Surrogate-model predictions

Within ML-HSE, a Be–Y defect pair (Be_Hf–Y_Hf) in HfZrO4 (space group Pc, No. 7) (ordered alloy) is found to have a complex binding energy ((Be_Hf-Y_Hf)⁻ formed from Be_Hf⁰ + Y_Hf⁻, isolated defects minus complex) of 1.03 eV.
Within estimated HSE, a Ba–Na defect pair (Ba_Si–Na_i) in alpha-quartz SiO2 is found to have a complex binding energy ((Ba_Si-Na_i)⁻ formed from Ba_Si²⁻ + Na_i⁺, isolated defects minus complex) of 2.71 eV.
A Zr–vacancy defect pair (Zr_Zn–v_O) in B4 ZnO was studied in ML-estimated HSE, where its complex binding energy ((Zr_Zn-v_O)²⁺ formed from Zr_Zn²⁺ + v_O⁰, isolated defects minus complex) equals -0.3 eV.
C on Hf's site next to Si on Hf's site in monoclinic HfO2 (space group P21/c) was studied in ML-HSE, where its complex binding energy ((C_Hf-Si_Hf)²⁻ formed from C_Hf²⁻ + Si_Hf⁰, isolated defects minus complex) equals 1.14 eV.
An As–F defect pair (As_Be–F_O) in wurtzite BeO (space group P6_3mc, No. 186) was studied in ML-HSE, where its complex binding energy ((As_Be-F_O)³⁺ formed from As_Be²⁺ + F_O⁺, isolated defects minus complex) equals -1.43 eV.
Within ML-HSE, a Cu–P defect pair (Cu_Ga–P_Ga) in hexagonal GaN is found to have a complex binding energy ((Cu_Ga-P_Ga)⁺ formed from Cu_Ga⁻ + P_Ga²⁺, isolated defects minus complex) of 1.23 eV.
Within ML-estimated HSE, a Bi–F defect pair (Bi_Ge–F_Ge) in alpha-Ge is found to have a complex binding energy ((Bi_Ge-F_Ge)⁰ formed from Bi_Ge⁺ + F_Ge⁻, isolated defects minus complex) of 1.48 eV.
A vacancy of S next to interstitial vanadium (V, which isn't a vacancy) in 2H-MoS2 (space group P63/mmc) was studied in surrogate HSE, where its complex binding energy ((v_S-vanadium_i)⁺ formed from v_S⁻ + vanadium_i²⁺, isolated defects minus complex) equals 2.12 eV.
A S–Sc defect pair (S_O–Sc_In) in c-In2O3 was studied in estimated HSE, where its complex binding energy (neutral defects, isolated defects minus complex) equals -0.05 eV.
A Ti–Cr defect pair (Ti_B–Cr_i) in zinc-blende BN was studied in surrogate HSE, where its complex binding energy ((Ti_B-Cr_i)²⁺ formed from Ti_B⁺ + Cr_i⁺, isolated defects minus complex) equals 0 eV.
Within ML-estimated HSE, a P–Mn defect pair (P_Si–Mn_i) in zircon-type ZrSiO4 is found to have a complex binding energy ((P_Si-Mn_i)³⁺ formed from P_Si⁺ + Mn_i²⁺, isolated defects minus complex) of -0.62 eV.
Within ML-predicted HSE, Ti on Si's site next to interstitial N in beta-Si3N4 (space group P63/m) is found to have a complex binding energy ((Ti_Si-N_i)²⁺ formed from Ti_Si⁰ + N_i²⁺, isolated defects minus complex) of 0.66 eV.
A Ca–N defect pair (Ca_Sn–N_O) in rutile SnO2 was studied in estimated HSE, where its complex binding energy (p-type limit, E_F = E_v, isolated defects minus complex) equals 3 eV.
A Mg–Mn defect pair (Mg_Al–Mn_Al) in wurtzite AlN (space group P6_3mc, No. 186) was studied in estimated HSE, where its complex binding energy ((Mg_Al-Mn_Al)⁺ formed from Mg_Al⁻ + Mn_Al²⁺, isolated defects minus complex) equals 1.11 eV.
Within ML-HSE, an Ag–C defect pair (Ag_Zr–C_O) in monoclinic ZrO2 (space group P2_1/c, No. 14) is found to have a complex binding energy ((Ag_Zr-C_O)⁰ formed from Ag_Zr³⁻ + C_O³⁺, isolated defects minus complex) of 3.22 eV.
Within estimated HSE, interstitial C next to interstitial Li in diamond cubic Si (space group Fd-3m) is found to have a complex binding energy (neutral defects, isolated defects minus complex) of 1.34 eV.
Within ML-HSE, a Mn–Y defect pair (Mn_Mg–Y_Mg) in periclase (MgO) is found to have a complex binding energy ((Mn_Mg-Y_Mg)⁺ formed from Mn_Mg⁰ + Y_Mg⁺, isolated defects minus complex) of 0.11 eV.
A Nb–Ga defect pair (Nb_Ga–Ga_i) in beta-Ga2O3 was studied in ML-HSE, where its complex binding energy ((Nb_Ga-Ga_i)⁵⁺ formed from Nb_Ga²⁺ + Ga_i³⁺, isolated defects minus complex) equals -1.58 eV.
A F–Zr defect pair (F_Te–Zr_Cd) in zinc-blende CdTe (space group F-43m, No. 216) was studied in estimated HSE, where its complex binding energy ((F_Te-Zr_Cd)⁻ formed from F_Te⁻ + Zr_Cd⁰, isolated defects minus complex) equals 1.02 eV.
A Cl–P defect pair (Cl_C–P_Si) in 3C-SiC (space group F-43m, No. 216) was studied in ML-HSE, where its complex binding energy (n-type limit, E_F = E_c, isolated defects minus complex) equals 0.87 eV.
Within surrogate HSE, a vacancy of N next to interstitial Cu in Si2N2O (space group Cmc21) is found to have a complex binding energy ((v_N-Cu_i)²⁻ formed from v_N⁻ + Cu_i⁻, isolated defects minus complex) of 1.66 eV.
Within ML-HSE, Be on Zn's site next to interstitial H in zinc-blende ZnS (space group F-43m) is found to have a complex binding energy (E_F = E_v + E_g/2, isolated defects minus complex) of 0.54 eV.
Cl on O's site next to interstitial H in θ-Al2O3 (space group C2/m) was studied in ML-predicted HSE, where its complex binding energy (neutral defects, isolated defects minus complex) equals 4.22 eV.
A Si–Co defect pair (Si_In–Co_i) in CuAu-I ordered InGaAs2 (space group P-4m2, No. 115) (ordered alloy) was studied in ML-predicted HSE, where its complex binding energy ((Si_In-Co_i)²⁺ formed from Si_In⁺ + Co_i⁺, isolated defects minus complex) equals -0.31 eV.
Within surrogate HSE, a Te–Zn defect pair (Te_O–Zn_Sn) in tetragonal SnO is found to have a complex binding energy (p-type limit, E_F = E_v, isolated defects minus complex) of 0.65 eV.
A W–vacancy defect pair (W_Ga–v_As) in zinc-blende GaAs (space group F-43m, No. 216) was studied in ML-HSE, where its complex binding energy (E_F = E_v + E_g/2, isolated defects minus complex) equals 1.25 eV.